film of Re(0001) on CaO(110) by ML-r2SCAN+rVV10 (remark: this method failed a lab check) => work of separation 1.7 J/m²
Ir(001) on N-ended MoN(11−20) (δ-MoN structure) by ML-r2SCAN+rVV10 (remark: this method failed a lab check) => work of separation 3.1 J/m²
film of Pb(111) on Sc$_{2}$Si$_{2}$O$_{7}$(111) by ML-r2SCAN+rVV10 (remark: this method failed a lab check) => work of separation 0.4 J/m²
film of Sn(100) on NaCl(001) by ML-r2SCAN+rVV10 (remark: this method failed a lab check) => work of separation 0.3 J/m²
Tl(0001) on ZnF2(100) (rutile structure) by ML-r2SCAN+rVV10 (remark: this method failed a lab check) => work of separation 0.3 J/m²
film of Zn(0001) on PtSi(111) by ML-r2SCAN+rVV10 (remark: this method failed a lab check) => work of separation 1.7 J/m²
film of K(110) on SrO-ended SrTiO$_{3}$(001) by ML-r2SCAN+rVV10 (remark: this method failed a lab check) => work of separation 0.4 J/m²
film of CoAl(110) on TiAl-ended Ti$_{3}$AlC(001) by ML-r2SCAN+rVV10 (remark: this method failed a lab check) => work of separation 3.3 J/m²
film of RuAl(110) on β-gallia-type Ga$_{2}$O$_{3}$(010) by ML-r2SCAN+rVV10 (remark: this method failed a lab check) => work of separation 2.4 J/m²
film of CoAl(110) on YAlO$_{3}$(100) by ML-r2SCAN+rVV10 (remark: this method failed a lab check) => work of separation 1.5 J/m²
film of Pt(111) on W$_{2}$C(111) by ML-r2SCAN+rVV10 (remark: this method failed a lab check) => work of separation 4.2 J/m²
TiN(001) on ZnWO4(010) (wolframite structure) by ML-r2SCAN+rVV10 (remark: this method failed a lab check) => work of separation 1.1 J/m²
film of CuAu(101) on La$_{2}$O$_{3}$(0001) by ML-r2SCAN+rVV10 (remark: this method failed a lab check) => work of separation 0.9 J/m²
film of W(110) on corundum-type Ga$_{2}$O$_{3}$(11$\bar{2}$0) by ML-r2SCAN+rVV10 (remark: this method failed a lab check) => work of separation 2.7 J/m²
film of Pd(111) on CaSnO$_{3}$(001) by ML-r2SCAN+rVV10 (remark: this method failed a lab check) => work of separation 1.6 J/m²
film of Ta(110) on corundum-type Ga$_{2}$O$_{3}$(11$\bar{2}$0) by ML-r2SCAN+rVV10 (remark: this method failed a lab check) => work of separation 3.4 J/m²
film of Pt(111) on Sr-ended SrMoO$_{3}$(001) by ML-r2SCAN+rVV10 (remark: this method failed a lab check) => work of separation 1.9 J/m²
film of Rh(111) on MgTiO$_{3}$(10$\bar{1}$4) by ML-r2SCAN+rVV10 (remark: this method failed a lab check) => work of separation 1.3 J/m²
Pt(001) on TaN-ended Ta2N(11−21) (ε-Fe2N structure) by ML-r2SCAN+rVV10 (remark: this method failed a lab check) => work of separation 5.2 J/m²
film of Mo(110) on YAlO$_{3}$(100) by ML-r2SCAN+rVV10 (remark: this method failed a lab check) => work of separation 1.8 J/m²
film of Cr(110) on NbO(110) by ML-r2SCAN+rVV10 (remark: this method failed a lab check) => work of separation 3.4 J/m²
film of Al(111) on BaO(110) by ML-r2SCAN+rVV10 (remark: this method failed a lab check) => work of separation 1.4 J/m²
film of Nb(110) on B$_{2}$O$_{3}$(01$\bar{1}$1) by ML-r2SCAN+rVV10 (remark: this method failed a lab check) => work of separation 0.9 J/m²
Pd(111) on Mo2N(100) (anti-anatase structure) by ML-r2SCAN+rVV10 (remark: this method failed a lab check) => work of separation 3.8 J/m²
Tl(0001) on ZnAl2O4(001) (spinel structure) by ML-r2SCAN+rVV10 (remark: this method failed a lab check) => work of separation 0.5 J/m²
Ir(111) on B-ended Mo2B(001) (CuAl2 structure) by ML-r2SCAN+rVV10 (remark: this method failed a lab check) => work of separation 5.0 J/m²
film of AgMg(110) on LiNbO$_{3}$(11$\bar{2}$0) by ML-r2SCAN+rVV10 (remark: this method failed a lab check) => work of separation 1.1 J/m²
film of Pd(001) on TaC(110) by ML-r2SCAN+rVV10 (remark: this method failed a lab check) => work of separation 4.5 J/m²
film of RuAl(110) on IrSi(011) by ML-r2SCAN+rVV10 (remark: this method failed a lab check) => work of separation 3.8 J/m²
film of Pd(111) on Li$_{2}$SiO$_{3}$(100) by ML-r2SCAN+rVV10 (remark: this method failed a lab check) => work of separation 0.7 J/m²
film of CuAu(101) on rutile-type GeO$_{2}$(101) by ML-r2SCAN+rVV10 (remark: this method failed a lab check) => work of separation 1.2 J/m²
Mo(110) on CaF2(110) (fluorite structure) by ML-r2SCAN+rVV10 (remark: this method failed a lab check) => work of separation 0.7 J/m²